Within ML-r2SCAN+rVV10, N2SiY2 (No. 9) is found to have a bandgap calculated with spin–orbit coupling (SOC) of 0.0 eV.
Within ML-r2SCAN meta-GGA, AlAuPt3 (No. 63) is found to have a bandgap calculated with spin–orbit coupling (SOC) of 0.0 eV.
Within ML-r2SCAN meta-GGA, Ca2Cu2InSn3 (Cm) is found to have a bandgap calculated with spin–orbit coupling (SOC) of 0.0 eV.
Within ML-r2SCAN meta-GGA, CoIrMnSi (No. 216) is found to have a bandgap calculated with spin–orbit coupling (SOC) of 0.0 eV.